Estimates for ideal, clean interfaces

interface between Na(110) and BaO-terminated BaSnO$_{3}$(001) / estimated r2SCAN+rVV10 (remark: this method failed a lab check: a work of adhesion's change between two substrates) / W$_{sep}$ 0.53 J/m^2
hexagonal Ru(10$\bar{1}$1) on a rhombohedral IrF$_{3}$(01$\bar{1}$2) substrate / estimated r2SCAN+rVV10 (remark: this method failed a lab check: work of separation) / W$_{sep}$ 2.03 J/m^2
monoclinic InTaO$_{4}$(110) on a cubic K$_{2}$Se(110) substrate / estimated r2SCAN+rVV10 / W$_{sep}$ 1.42 J/m^2
cubic Yb(111) on a cubic ZrC(100) substrate / estimated r2SCAN+rVV10 / W$_{sep}$ 1.98 J/m^2
cubic ScAl$_{3}$(110) on a rhombohedral Ni$_{3}$Se$_{2}$(10$\bar{1}$1) substrate / estimated r2SCAN+rVV10 / W$_{sep}$ 2.23 J/m^2
rhombohedral MoS$_{2}$(0001) on a hexagonal TlInS$_{2}$(0001) substrate / estimated r2SCAN+rVV10 / W$_{sep}$ 0.25 J/m^2
hexagonal Pd$_{2}$Si(10$\bar{1}$0) on a cubic Li$_{2}$Te(110) substrate / estimated r2SCAN+rVV10 (remark: this method failed a lab check: work of separation) / W$_{sep}$ 1.13 J/m^2
rhombohedral BaSnF₆ (101̄0) deposited on orthorhombic Rh₂O₃ (100) / estimated r2SCAN+rVV10 / W$_{sep}$ 1.09 J/m^2
hexagonal PdTe(10$\bar{1}$0) on an orthorhombic SrHfO$_{3}$(010) substrate / estimated r2SCAN+rVV10 (remark: this method failed a lab check: work of separation) / W$_{sep}$ 0.57 J/m^2
interface between Au(111) and Nb$_{2}$C(01$\bar{1}$1) / estimated r2SCAN+rVV10 (remark: this method has passed no lab check, and failed one on pairs that react) / W$_{sep}$ 3 J/m^2
hexagonal MnSb(10$\bar{1}$0) on an orthorhombic CoGe$_{2}$(110) substrate / estimated r2SCAN+rVV10 / W$_{sep}$ 2.13 J/m^2
hexagonal AlN(11$\bar{2}$0) on an orthorhombic Sr$_{2}$Si(001) substrate / estimated r2SCAN+rVV10 / W$_{sep}$ 1.05 J/m^2
tetragonal TiSb$_{2}$(112) on a trigonal SiO$_{2}$(10$\bar{1}$0) substrate / estimated r2SCAN+rVV10 (remark: this method failed a lab check: work of separation) / W$_{sep}$ 2.25 J/m^2
cubic LaMg$_{3}$(110) on a cubic LiCl(100) substrate / estimated r2SCAN+rVV10 (remark: this method failed a lab check: work of separation) / W$_{sep}$ 0.3 J/m^2
cubic TbAs(100) on a SiC(100) (F$\bar{4}$3m) substrate / estimated r2SCAN+rVV10 (remark: this method failed a lab check: work of separation) / W$_{sep}$ 2.71 J/m^2
Im-3m Li(100) on F-43m NbRuSb(110) / estimated r2SCAN+rVV10 (remark: this method failed a lab check: work of separation) / W$_{sep}$ 1.97 J/m^2
SiC(111)B (F$\bar{4}$3m) on a cubic KCl(100) substrate / estimated r2SCAN+rVV10 / W$_{sep}$ 0.51 J/m^2
I-42d ZnGeP2(100) on Immm LiC(112) / estimated r2SCAN+rVV10 / W$_{sep}$ 0.79 J/m^2
trigonal MgCl$_{2}$(0001) on a rhombohedral Ba$_{3}$V$_{2}$O$_{8}$(0001) substrate / estimated r2SCAN+rVV10 / W$_{sep}$ 0.23 J/m^2
cubic YP(100) on a cubic CaF$_{2}$(111) substrate / estimated r2SCAN+rVV10 (remark: this method failed a lab check: work of separation) / W$_{sep}$ 0.52 J/m^2
hexagonal V$_{2}$GaC(0001) on a tetragonal TaP(103) substrate / estimated r2SCAN+rVV10 / W$_{sep}$ 4.28 J/m^2
orthorhombic YSi(001) on a cubic ScS(100) substrate / estimated r2SCAN+rVV10 / W$_{sep}$ 0.97 J/m^2
Fm-3m YP(100) on Cmcm ZrSi2(001) / estimated r2SCAN+rVV10 / W$_{sep}$ 1.26 J/m^2
rhombohedral Ni$_{3}$C(11$\bar{2}$3) on a tetragonal ZrO$_{2}$(001) substrate / estimated r2SCAN+rVV10 (remark: this method failed a lab check: work of separation) / W$_{sep}$ 1.61 J/m^2
Pm-3m NbRh3(100) on I4/mmm TiGa3(001) / estimated r2SCAN+rVV10 / W$_{sep}$ 5.36 J/m^2
tetragonal ZnIn$_{2}$Se$_{4}$(100) on a tetragonal ZnGa$_{2}$Te$_{4}$(100) substrate / estimated r2SCAN+rVV10 / W$_{sep}$ 0.83 J/m^2
trigonal Mg$_{3}$Nb$_{6}$O$_{11}$(0001) on a hexagonal K$_{3}$Sb(10$\bar{1}$0) substrate / estimated r2SCAN+rVV10 / W$_{sep}$ 1.09 J/m^2
tetragonal KrF$_{2}$(101) on a trigonal Pr$_{2}$O$_{2}$S(01$\bar{1}$1) substrate / estimated r2SCAN+rVV10 / W$_{sep}$ 2.42 J/m^2
tetragonal ZnSb$_{2}$O$_{6}$(101) on a tetragonal MgTa$_{2}$O$_{6}$(101) substrate / estimated r2SCAN+rVV10 / W$_{sep}$ 3.38 J/m^2
trigonal Co$_{2}$AlSi$_{2}$(11$\bar{2}$0) on a cubic Na$_{3}$OCl(100) substrate / estimated r2SCAN+rVV10 (remark: this method failed a lab check: work of separation) / W$_{sep}$ 1.37 J/m^2
P63mc MoN(11-20) on P63/mmc Os(10-11) / estimated r2SCAN+rVV10 / W$_{sep}$ 5.47 J/m^2
cubic NbN(100) on a tetragonal CdZnTe$_{2}$(100) [zincblende (110)] substrate / estimated r2SCAN+rVV10 (remark: this method failed a lab check: work of separation) / W$_{sep}$ 0.69 J/m^2